Estimates from a network trained on simulations for possibly hypothetical materials (not first-principles results).

Within ML-r2SCAN, monoclinic RuDySi2 (P21/m) is found to have a bulk modulus B of 142 GPa. A (001) slab of tetragonal NdOBr (P4/nmm) (from the bulk band edges) was studied in ML-HSE06 (remark: 4f levels left out), where its IP equals 7.85 eV. A (121) slab of tetragonal Zn2Rh2Ca (P4/m) was studied in ML-r2SCAN, where its E_vac − E_F equals 3.96 eV. Within ML-r2SCAN+rVV10, monoclinic AuY4Te2S (P2/m) is found to have a ħω_p of 2.68 eV. Cd(0001) on a rutile-type GeO2(101) substrate was studied in ML-r2SCAN+rVV10 with HSE06 band edges, where its n-type barrier height equals 0.37 eV. LuZr/SiO2 was studied in ML-r2SCAN (remark: a learned potential made the glass), where its unrelaxed W_ad equals 3.19 J/m^2. Within ML-r2SCAN+rVV10 with HSE06 band edges, P63/m Ti3Se4(10-10) on Pnma CuSbS2(001) (remark: this method failed a lab check) is found to have an n-type barrier height of 0.55 eV. trigonal Mo2Fe3CsO11 (P321) was studied in ML-r2SCAN+U, where its formation energy equals -1.83 eV per atom.